A fitted model's guesses for possibly hypothetical materials.

We ran ML-HSE06 hybrid DFT on Ba2SrTeO6 in C2/m, no. 12 and found that its ε_∞ is 3.47.

We ran ML-HSE06 hybrid DFT on As on Se's site in AlSiSe3 in P-31m (remark: further charges may be stable) and found that its donor level (+/0) above E_v is 0.71 eV.